To the reader: each result here is what a machine-learned model estimates the named functional would give, not a calculation or measurement. Some random noise has been added.

Q: What is the ML-estimated r2SCAN+rVV10 relaxed film-substrate work of separation for the Bi(0001)/β-gallia-type Ga2O3(100) boundary decorated with 2.00 ML of Al (remark: this method failed a lab check: a work of adhesion's change between two substrates)? A: 0.6 J/m2.
This section concerns Cu(001) on SiC(11-20) (4H structure) with 2.8 atoms of O per square nanometre where the two meet (remark: this method failed its lab check), whose separation energy per unit area (after relaxation, impurity kept on the side that minimizes the energy) in ML-estimated r2SCAN+rVV10 is 2.8 J/m².
The predicted relaxed work of separation (cost per unit area of detaching the film, with the impurity on the more favourable face) for Ti(0001) on rutile-type SnO2(110) with 7.0 atoms/nm² of F between them (remark: this method failed a lab check: a work of adhesion's change between two substrates), using ML-estimated r2SCAN+rVV10, is 4.8 J/m².
ML-estimated r2SCAN relaxed work of separation (cost per unit area of detaching the film, with the impurity on the more favourable face) for a film of Pt(001) on Li2O(110) (antifluorite structure) with H at an areal density of 11.3 nm^-2 at the interface (remark: not checked against measurements): 1.4 J/m².
If you need the relaxed separation work (lower of the values for leaving the impurity on the film or on the substrate) for V-ended cubic perovskite-type SrVO3(001) covered first with O impurities at 8.2e14 cm⁻² and then with Ag(001) (remark: not checked against measurements), ML-estimated r2SCAN gives about 1.23 J/m².
For a system consisting of an interface holding B at an areal density of 10.1 nm^-2 between Nb(110) and TiN(001) (rock salt structure) (remark: this method has passed no lab check, and failed one on pairs that react), the ML-estimated r2SCAN+rVV10 relaxed interfacial work of separation is 2.88 J/m².
